Machine-learning estimates, not calculations

At the ML-HSE06 level, N_int, q = -1 in HfO2 (polar orthorhombic) shows a long-range migration barrier of 1 eV.